Surrogate-model predictions

{"formula": "R-3m YOF(0001) on C2/m MnPS3(001)", "xc": "ML-r2SCAN+rVV10", "work of interfacial separation [J/m²]": 0.3}
{"formula": "Mo (111)/Ta2Si (112) interface", "xc": "ML-r2SCAN+rVV10", "work of interfacial separation [J/m²]": 4.9}
{"formula": "P63/mmc Ta2AlC(0001) on Cmcm Pd3Te2(010)", "xc": "ML-r2SCAN+rVV10", "work of interfacial separation [J/m²]": 3.6}
{"formula": "Ba (110) on a ZrO2-terminated cubic perovskite-type BaZrO3 (001) substrate", "xc": "ML-r2SCAN+rVV10", "remark": "this method failed a lab check: a work of adhesion's change between two substrates", "work of separation (WoS) [J/m²]": 1.2}
{"formula": "Fm-3m LaMg3(111) on Cmcm VB(001)", "xc": "ML-r2SCAN+rVV10", "work of interfacial separation [J/m²]": 2.8}
{"formula": "Im-3m Na(111) on P63/mmc K3Sb(10-10)", "xc": "ML-r2SCAN+rVV10", "remark": "this method failed a lab check: work of separation", "work of interfacial separation [J/m²]": 0.4}
{"formula": "Sb2Te (0001)/HfSi2 (001) interface", "xc": "ML-r2SCAN+rVV10", "work of interfacial separation [J/m²]": 0.8}
{"formula": "Mo (110) on a delafossite-type PdCoO2 (01−11) substrate", "xc": "ML-r2SCAN+rVV10", "remark": "this method has passed no lab check, and failed one on pairs that react", "work of separation (WoS) [J/m²]": 3.8}
{"formula": "Fd-3m Ge(110) on Pbca PdSe2(001)", "xc": "ML-r2SCAN+rVV10", "work of interfacial separation [J/m²]": 0.7}
{"formula": "Cu3Au (111)/Sc5Si3 (0001) interface", "xc": "ML-r2SCAN+rVV10", "work of interfacial separation [J/m²]": 2.7}
{"formula": "NbAs2 (001)/CoSi2 (110) interface", "xc": "ML-r2SCAN+rVV10", "work of interfacial separation [J/m²]": 3.2}
{"formula": "YAg (100)/LiNbO2 (0001) interface", "xc": "ML-r2SCAN+rVV10", "remark": "this method failed a lab check: work of separation", "work of interfacial separation [J/m²]": 0.9}
{"formula": "Bi (0001)/ScAl3 (100) interface", "xc": "ML-r2SCAN+rVV10", "work of interfacial separation [J/m²]": 0.8}
{"formula": "Ga (010) on a cubic perovskite-type KTaO3 (110) substrate", "xc": "ML-r2SCAN+rVV10", "remark": "this method failed a lab check: a work of adhesion's change between two substrates", "work of separation (WoS) [J/m²]": 0.8}
{"formula": "PdCoO2 (0001)/Cu2GeTe3 (010) interface", "xc": "ML-r2SCAN+rVV10", "work of interfacial separation [J/m²]": 2.5}
{"formula": "Cr3Si (100)/IrGe4 (10-11) interface", "xc": "ML-r2SCAN+rVV10", "work of interfacial separation [J/m²]": 3.2}